# Properties predicted by machine learning for possibly hypothetical materials (not simulated directly)

amorphous SiO2/HfO2 with an oxide layer of 50% Ga and 50% Eu; ML-r2SCAN (remark: a learned potential made the glass; this method failed a lab check; the HfO2 is largely crystalline); ΔV<sub>th</sub>: -0.210 V
triclinic C<sub>13</sub>H<sub>18</sub>N<sub>8</sub> (1 1 0) (P-1); ML-r²SCAN+rVV10; surface energy per unit area: 0.14 J m-2
amorphous As<sub>5</sub>S<sub>71</sub>Sb<sub>17</sub>Se<sub>7</sub>; ML-r²SCAN+rVV10 (remark: a learned potential made the glass); formation energy: -0.01 eV atom⁻¹
monoclinic AgTlTeS (Cc), Vac<sub>S</sub>, in the growth limit that most favours this defect; ML-r²SCAN+rVV10 with HSE06 band edges (remark: further charges may be stable); ΔH<sub>f</sub> (E<sub>F</sub> = E<sub>VBM</sub> + E<sub>g</sub>/2): 0.94 eV
triclinic ZnPdOF<sub>6</sub> (P-1); ML-r2SCAN; electronic part of the relative permittivity (ε<sub>el</sub>): 3.73
amorphous Cu<sub>19</sub>Hf<sub>28</sub>Ta<sub>34</sub>Ti<sub>19</sub>; ML-r2SCAN (remark: a learned potential made the glass; the modulus is about 15% above a fully relaxed glass's); Young's modulus: 100 GPa
monoclinic KFe<sub>3</sub>(PO<sub>4</sub>)<sub>3</sub> (C2/c); ML-r²SCAN+U; conduction-band effective mass: 20.5 m₀
amorphous Si<sub>0.52</sub>La<sub>0.48</sub>O<sub>x</sub>N<sub>y</sub> (N/(N+O) = 0.11); ML-r²SCAN+rVV10 (remark: a learned potential made the glass); Young's modulus: 83 GPa
cubic La<sub>3</sub>Ce<sub>3</sub>Si<sub>2</sub>I<sub>6</sub> (I4<sub>1</sub>32); ML-r²SCAN+rVV10; estimated electronic band gap: 0.00 eV
LaRh3Ga2 (P321); ML-r2SCAN; unscreened plasma frequency: 3.03 eV
orthorhombic SnF<sub>2</sub> (stannous fluoride) (Pbcn); ML-r²SCAN+U and HSE06; electronic part of the relative permittivity (ε<sub>el</sub>): 3.14
rhombohedral CaLaSr<sub>2</sub> (R3m); ML-r²SCAN+rVV10; estimated electronic band gap: 0.00 eV